{"compound": "Tb6Zr6N11", "space_group": "P-31m", "system": "neutral vacancy on the N sublattice (V(N))", "method": "ML-r2SCAN meta-GGA", "remark": "4f moments left out", "vacancy-induced change in total magnetic moment [μB]": -0.001}
{"compound": "YPt2Si", "space_group": "Pnma", "method": "ML-r2SCAN meta-GGA", "unscreened Drude plasma frequency ħω_p [eV]": 2.88}
{"compound": "LiCaO", "space_group": "I4/mmm", "system": "neutral vacancy on the O sublattice (V(O))", "method": "ML-r2SCAN meta-GGA", "vacancy-induced change in total magnetic moment [μB]": 0.009}
{"compound": "Ti5P4IrPd3", "space_group": "I4/m", "method": "ML-r2SCAN meta-GGA", "single-crystal elastic constant C33 [GPa]": 284}